# Properties predicted by machine learning (not simulated directly)

Within ML-DFT (r2SCAN), OsBe deposited on a-SiO2 (remark: a learned potential made the glass; this method failed a lab check) is found to have an EWF of 4.18 eV. The (031) face of Rh2TaSi6 (Immm) was studied in an ML model of the study of adsorption in HSE06 (starting from r2SCAN's structures), where its HSE06 adsorption energy of S equals -1.35 eV. Pt in Rh at 900 K was studied in ML-DFT (r2SCAN), where its grain-boundary segregation free energy ΔG_seg equals -0.21 eV. Within ML-r2SCAN+rVV10 with HSE06 band edges, the Pt(111)–YF3(111) interface is found to have an n-type Schottky barrier of 5.29 eV.